Rough figures, taken from calculations and perturbed at random

monoclinic HfO2, C replacing an O atom next to a Nb atom occupying a Hf site | approximate HSE06 | binding energy (attraction positive) for C_O(-2) + Nb_Hf(-1) → C_O–Nb_Hf(-3) -0.67 eV